Formula, Symmetry, Functional, Result
Sr4CoCu4Sn6O24, P1, ML-DFT (r2SCAN), r2SCAN-BTE orientationally averaged lattice thermal conductivity at 300 K in the isotopically pure limit 4.5 W m⁻¹ K⁻¹
RaSr2Ta12O26, C2/c, ML-DFT (r2SCAN), static ε_r 26.8